Machine-learning estimates, not calculations

Q: What does surrogate HSE06 give for Al substituting for Hf next to an O interstitial in baddeleyite-type HfO2 (remark: shallow levels aren't counted)?
A: The transition level above valence band (+1/0) is 1.38 eV.

Q: What does ML-predicted HSE06 give for boron at a silicon site next to fluorine substituting for silicon in 4H-SiC in P63mc (remark: shallow levels aren't counted)?
A: The location of ε(+2/+1) above the valence band edge is 0.87 eV.